{"formula": "Cu (001)/Ti5Si3 (10−10) interface", "xc": "ML-r²SCAN+rVV10", "remark": "this method failed a lab check", "work of interfacial separation per unit area [J m⁻²]": 3.50}
{"formula": "CuZn(110) on NbN(110) (rock salt structure)", "xc": "ML-r²SCAN+rVV10", "remark": "this method failed a lab check", "work of interfacial separation per unit area [J m⁻²]": 2.73}